Formula, Space group, Case, Method, Remark, Result
monoclinic Rb2Ag4S3, No. 12, P on the S site, ML-r2SCAN with HSE06 band edges, further charges may be stable, transition level above valence band (0/-1) 0.38 eV
cubic YPd3(100)/trigonal MgCl2(0001) junction, -, -, ML-r2SCAN+rVV10, this method failed a lab check, work of separation 0.40 J/m²
Ta(110) deposited on Si3N4(0001) (α-silicon nitride type), -, -, ML-r2SCAN+rVV10 with HSE06 band edges, -, electron barrier 3.62 eV
"Ga0.1875In0.8125P/Al0.5In0.5As, coherently strained to (001)-oriented GaAs", -, -, ML-HSE06 with spin–orbit coupling, this method failed a lab check, electron barrier from the first layer into the second 0.22 eV
C13H11N3O5, P21, -, ML-r2SCAN+rVV10, -, formation energy -0.16 eV/atom
amorphous SiO2/HfO2 with an oxide layer of 75% Be and 25% Sr, -, -, ML-DFT-r2SCAN, a learned potential made the glass; this method failed a lab check; the HfO2 is largely crystalline, threshold shift -0.315 V
a-SiO2/a-HfO2 (oxide layer: 50% Ga + 50% Nb), -, -, ML-DFT-r2SCAN, a learned potential made the glass; this method failed a lab check; the HfO2 is largely crystalline, threshold shift 0.001 V
triclinic Si32H28F6N8O4Ca, No. 2, -, ML-r2SCAN+rVV10, -, bulk modulus 21.3 GPa